Surrogate-model predictions

1. monoclinic hafnium oxide (P2₁/c, No. 14), defect pair of Hf-site Ta and Hf-site Na: ML-predicted HSE06 complex binding energy (positive = bound) for neutral defects 4.07 eV
2. 3C-SiC (F-43m), As on C's site next to a vacancy of C: ML-HSE06 complex binding energy (positive = bound) for As(C)⁺¹ + V(C)⁺² ⇌ (As(C)-V(C))⁺³ -0.25 eV
3. theta-alumina (C2/m, No. 12), defect pair of a Li interstitial and Al-site Mn: ML-estimated HSE06 complex binding energy (positive = bound) for Mn(Al)⁺¹ + Liᵢ⁺¹ ⇌ (Mn(Al)-Liᵢ)⁺² -0.5 eV
4. gallium nitride, defect pair of a Na interstitial and a Cu interstitial: ML-estimated HSE06 complex binding energy (positive = bound) for neutral defects 1.01 eV
5. HfZrO4 (Pc), N on O's site next to Zn on Hf's site, an ordered alloy: ML-HSE06 complex binding energy (positive = bound) for Fermi level in the middle of the gap -0.33 eV
6. quartz (silica) (P3₂21, No. 154), defect pair of a C interstitial and Si-site Mg: estimated HSE06 complex binding energy (positive = bound) for neutral defects 5.39 eV
7. 2H-tungsten disulfide (P6₃/mmc, No. 194), defect pair of W-site Cu and W-site Cd: ML-HSE06 complex binding energy (positive = bound) for Cd(W)⁻¹ + Cu(W)⁻¹ ⇌ (Cd(W)-Cu(W))⁻² 0.44 eV
8. bixbyite indium oxide (Ia-3, No. 206), defect pair of a N interstitial and In-site Ga: surrogate HSE06 complex binding energy (positive = bound) for Fermi level at the host's own trapped hole's level 0.71 eV